ML-HSE predicts that nickel incorporated on the silicon sublattice (Ni(Si)) in Si3P4 (I-42m) (remark: further charges may be stable) has an E(-/0) - E_VBM of 0.40 eV.

ML-r2SCAN with HSE06 band edges gives an yttrium-on-niobium antisite defect (Y(Nb)) in YNbO4 (P2/c) (remark: further charges may be stable) an E(-/0) - E_VBM of 1.01 eV.

ML-DD-RSH-CAM gives a sulfur vacancy defect (Vac(S)) in AgBe2AlS4 (I-42m) (remark: further charges may be stable) an E(-/0) - E_VBM of 3.51 eV.

ML-r2SCAN with HSE06 band edges predicts that antimony incorporated on the tungsten sublattice (Sb(W)) in W2O3(PO4)2 (Pnma) (remark: further charges may be stable) has an E(-/0) - E_VBM of 2.77 eV.